Values estimated by a neural network for possibly hypothetical materials (not calculations):

[ML-HSE06 + SOC] InxGa1−xAs (x = 0.3125)/InxGa1−xAs (x = 0.875) heterojunction on a (110) GaAs substrate (remark: this method failed a lab check): valence band offset ΔEv (positive if lower in the second layer) = -0.2 eV
[ML-HSE06 + SOC] Hg0.5625Zn0.4375S0.9375Te0.0625/zinc telluride heterojunction on a (001) GaAs substrate (remark: this method failed a lab check): valence band offset ΔEv (positive if lower in the second layer) = -1.1 eV
[ML-HSE06 + SOC] Zn0.75Mg0.25S0.3125Te0.6875/Al0.25Ga0.75As0.9375Sb0.0625 on InP(001) (remark: this method failed a lab check): valence band offset ΔEv (positive if lower in the second layer) = -0.4 eV
[ML-HSE06 + SOC] Al0.3125Ga0.6875As0.75P0.25/AlxGa1−xP (x = 0.5) heterojunction on a (001) AlAs0.4375P0.5625 substrate (remark: this method failed a lab check): valence band offset ΔEv (positive if lower in the second layer) = 0.5 eV
[ML-HSE06 + SOC] InAs1−xSbx (x = 0.1875)/Al0.5625Ga0.4375As0.875P0.125 heterojunction on a (001) GaAs substrate (remark: this method failed a lab check): valence band offset ΔEv (positive if lower in the second layer) = 1.0 eV
[ML-HSE06 + SOC] InxGa1−xAs (x = 0.75)/AlAs0.3125P0.1875Sb0.5 heterojunction on a (001) In0.375Al0.625As substrate (remark: this method failed a lab check): valence band offset ΔEv (positive if lower in the second layer) = 0.1 eV
[ML-HSE06 + SOC] In0.3125Ga0.6875As0.75P0.25/Hg0.0625Cd0.9375S0.25Se0.75 heterojunction on a (001) InP substrate (remark: this method failed a lab check): valence band offset ΔEv (positive if lower in the second layer) = 0.8 eV
[ML-HSE06 + SOC] CdS1−xSex (x = 0.9375)/In0.375Ga0.625As0.4375Sb0.5625 heterojunction on a (001) InSb substrate (remark: this method failed a lab check): valence band offset ΔEv (positive if lower in the second layer) = -1.1 eV
[ML-HSE06 + SOC] ZnS1−xTex (x = 0.875)/Al0.625Ga0.375As0.1875Sb0.8125 heterojunction on a (001) InP substrate (remark: this method failed a lab check): valence band offset ΔEv (positive if lower in the second layer) = -0.6 eV
[ML-HSE06 + SOC] InAs1−xSbx (x = 0.0625)/MgSe1−xTex (x = 0.25) heterojunction on a (001) GaSb substrate (remark: this method failed a lab check): valence band offset ΔEv (positive if lower in the second layer) = 1.2 eV
[ML-HSE06 + SOC] Al0.0625Ga0.9375As0.5625Sb0.4375/InxGa1−xAs (x = 0.75) heterojunction on a (001) AlAs substrate (remark: this method failed a lab check): valence band offset ΔEv (positive if lower in the second layer) = 0.3 eV
[ML-HSE06 + SOC] InxAl1−xP (x = 0.75)/AlAs1−xSbx (x = 0.9375) heterojunction on a (001) In0.0625Ga0.9375As substrate (remark: this method failed a lab check): valence band offset ΔEv (positive if lower in the second layer) = -1.2 eV
[ML-HSE06 + SOC] ZnSe/GaAs0.4375P0.5625 on Zn0.125Mg0.875S(110) (remark: this method failed a lab check): valence band offset ΔEv (positive if lower in the second layer) = -0.7 eV
[ML-HSE06 + SOC] Hg0.5Zn0.5Se/InP on InAs0.8125P0.1875(001) (remark: this method failed a lab check): valence band offset ΔEv (positive if lower in the second layer) = 0.0 eV
[ML-HSE06 + SOC] InxAl1−xN (x = 0.125)/AlxGa1−xN (x = 0.8125) heterojunction on a (0001) AlN substrate (remark: this method failed a lab check): valence band offset ΔEv (positive if lower in the second layer) = 0.3 eV
[ML-HSE06 + SOC] GaAs1−xPx (x = 0.125)/germanium heterojunction on a (001) GaAs substrate (remark: this method failed a lab check): valence band offset ΔEv (positive if lower in the second layer) = -0.6 eV
[ML-HSE06 + SOC] InxGa1−xAs (x = 0.25)/GaAs1−xPx (x = 0.125) heterojunction on a (110) GaAs substrate (remark: this method failed a lab check): valence band offset ΔEv (positive if lower in the second layer) = 0.2 eV
[ML-HSE06 + SOC] AlxGa1−xSb (x = 0.875)/Hg0.5Mg0.5S0.25Se0.4375Te0.3125 heterojunction on a (001) GaSb substrate (remark: this method failed a lab check): valence band offset ΔEv (positive if lower in the second layer) = 0.9 eV
[ML-HSE06 + SOC] InAs/In0.1875Al0.8125As0.5Sb0.5 on GaSb(001) (remark: this method failed a lab check): valence band offset ΔEv (positive if lower in the second layer) = -0.1 eV
[ML-HSE06 + SOC] Cd0.75Mg0.25Te/MgS0.375Te0.625 on CdTe(001) (remark: this method failed a lab check): valence band offset ΔEv (positive if lower in the second layer) = 0.4 eV
[ML-HSE06 + SOC] germanium/Si1−xGex (x = 0.21875) heterojunction on a (001) Si0.40625Ge0.59375 substrate (remark: this method failed a lab check): valence band offset ΔEv (positive if lower in the second layer) = 0.6 eV
[ML-HSE06 + SOC] AlxGa1−xAs (x = 0.75)/Si1−xGex (x = 0.96875) heterojunction on a (001) Si0.25Ge0.75 substrate (remark: this method failed a lab check): valence band offset ΔEv (positive if lower in the second layer) = -1.0 eV
[ML-HSE06 + SOC] InP/GaAs0.625P0.375 on Zn0.6875Cd0.3125Se(001) (remark: this method failed a lab check): valence band offset ΔEv (positive if lower in the second layer) = -0.4 eV
[ML-HSE06 + SOC] InxGa1−xAs (x = 0.6875)/gallium antimonide heterojunction on a (001) GaSb substrate (remark: this method failed a lab check): valence band offset ΔEv (positive if lower in the second layer) = -0.4 eV